Machine-learning estimates for known or invented materials (not calculations).

At the ML-r²SCAN level, a (101) slab of Ir4Ni3Ta (space group I4/mmm) shows a work function φ of 4.81 eV.

At the ML-r²SCAN level, Hf/Ti site exchange in ordered Hf0.5Ti0.5MgZnO4 (space group Immm) (charge: 0) shows a formation energy of a pair of neighbouring anti-site defects of -0.18 eV.

According to ML-G0W0 with spin-orbit coupling, Ac4Si2PO8Cl (space group P4/mbm) has a predicted band gap of 3.95 eV.

According to ML-r2SCAN+rVV10, amorphous Sn0.59Ga0.35Ge0.06O1.825 (remark: a learned potential made the glass) has a Young's modulus (Y) of 128 GPa.